* Pd12Co2Zn4Y2Ca (#5): ML-r2SCAN meta-GGA bulk elastic modulus 132 GPa
* Sn2Mg3CaTe6 (#148): ML-r²SCAN+rVV10 bulk elastic modulus 45.5 GPa
* Al24In7CuN32 (#8): ML-r2SCAN meta-GGA bulk elastic modulus 189 GPa
* Rh6ScAs4 (#36): ML-DFT (PBEsol) bulk elastic modulus 194 GPa
* LuY(BO3)2 (P-1): ML-r2SCAN meta-GGA bulk elastic modulus 149 GPa
* In4AlO3 (P63/mmc): ML-r2SCAN meta-GGA bulk elastic modulus 71 GPa
* MgZn2In (P4/mmm): ML-r2SCAN meta-GGA bulk elastic modulus 59 GPa
* Gd2In3Al9 (Cmcm): ML-r2SCAN meta-GGA bulk elastic modulus 73 GPa
* HfSc3ON4 (#65): ML-r2SCAN meta-GGA bulk elastic modulus 205 GPa
* W2Ta8Cu (#12): ML-DFT (PBEsol) bulk elastic modulus 220 GPa
* ZrGe2P2 (R-3m): ML-r2SCAN meta-GGA bulk elastic modulus 63 GPa
* GaKGe2F8 (#2): ML-r2SCAN meta-GGA bulk elastic modulus 21.9 GPa
* Tl2GeTe3 (#14): ML-r²SCAN+rVV10 bulk elastic modulus 19.8 GPa
* Hf6RbSi10S2 (#115): ML-r2SCAN meta-GGA bulk elastic modulus 112 GPa
* NiNbSe3 (#11): ML-r²SCAN+rVV10 bulk elastic modulus 44.9 GPa
* La2NiRu2 (Immm): ML-r2SCAN meta-GGA bulk elastic modulus 102 GPa
* Sr2Y18HfSc15 (P-3m1): ML-r2SCAN meta-GGA bulk elastic modulus 42.5 GPa
* CrBeTb3S7 (#173): ML-r²SCAN+rVV10 bulk elastic modulus 71 GPa
* GaCaBa2O (#123): ML-r²SCAN+rVV10 bulk elastic modulus 40.9 GPa
* Zn3InY4 (#187): ML-r2SCAN meta-GGA bulk elastic modulus 64 GPa
* PtNiGe2 (#11): ML-r2SCAN meta-GGA bulk elastic modulus 157 GPa
* FeTlTe2 (#4): ML-r²SCAN+U bulk elastic modulus 17.9 GPa
* C7H6Cl2OS (#19): ML-r²SCAN+rVV10 bulk elastic modulus 10.9 GPa
* GaReTa (#216): ML-r2SCAN meta-GGA bulk elastic modulus 215 GPa